Surrogate-model predictions for possibly hypothetical materials (not first-principles results)

TiLaNF₂ in Fmm2; ML-r2SCAN+rVV10; inverse volume compressibility: 108 GPa